Neither calculated nor measured, every value below is a machine-learned model's estimate of what the named method would find. Some random noise has been added.

The surrogate r2SCAN+rVV10 work of separation (relaxed, with the impurity staying on whichever surface gives the lower energy) for Ru(0001) on quartz-structured GeO₂(0001) with 9.5 O atoms per square nanometre where the two meet (remark: this method failed a lab check: a work of adhesion's change between two substrates) is 0.6 J/m².
In the case of a complex of the Ti_Mo substitutional defect and a single Co adatom at nearest-neighbour separation in MoS₂ monolayer, the defect-pair binding energy (all species neutral, positive for attraction) from surrogate HSE06 is 1.7 eV.
The surrogate HSE06 functional places the binding energy (positive if they attract) (between neutral defects) for a pair made of an O interstitial defect and a substitutional Nb impurity (O_i–Nb_Ge) in germanium at 1.8 eV.
In the case of the a-Ga₂O₃/Si(001) heterointerface hosting Ru at an interstitial site (remark: an idealized interface; a learned potential made the glass), the interfacial segregation energy from surrogate r2SCAN is about -0.3 eV.
